Estimates, from a fitted model

For each compound: ML-estimated formation enthalpy [eV/atom]; ML-estimated volume per atom [Å³ per atom]; ML-estimated Hill shear modulus [GPa]; ML-estimated polycrystalline bulk modulus [GPa]; ML-estimated fusion temperature [K]
PtF2 (platinum difluoride) -1.2 13.6 24.1 106 1049
HfGa0.6Ni1.4 -0.57 14.7 72 161 1652
cubic Sr3N2 (strontium nitride) (#206) -0.69 23 26.7 61 1529
La3Ge22 -0.24 21 38.3 73 908
GaPd3 -0.51 14.4 56 171 1452
O2Pd5 -0.29 13.1 41.1 168 1304
PtGeFe -0.32 14.2 45.0 170 1179
Ce0.84La0.16O1.97 -3.8 13.6 78 192 2678
MnCuF6 -2.2 11.9 26.9 25.3 761
YCl3O12 -0.65 13.5 15.1 33.3 480
La3Fe5Ag2As2Se16 -0.8 23 20.5 45.8 1151
cubic Ni2PdSn (#225) -0.34 13.9 64 167 1470
Rb4CdPt2I12Cl2 -0.9 38 6.5 14.7 678
Co5Si3 -0.45 11.1 95 208 1584
RbP7 -0.21 25 12.0 17.1 750
Rb3HgBr5 -1.6 37 5.5 12.1 708
cubic Y0.75Er0.25C0.98 (#225) -0.55 16.3 68 115 2298
NaGaH2CO5 -1.7 10.1 26.7 48.6 890
Li2Ti4Al3P3O21 -3.0 11.1 67 118 1499
Pb3Se4 -0.37 29 15.5 36.5 910
Fe2IrO4 -1.3 10.8 59 188 1646
La9WBr3O14 -3.5 17.8 41.9 93 2199
BiCl3O9 -0.25 15.3 12.1 24.8 499
tetragonal SbTeW (#129) -0.05 24 32.9 57 1478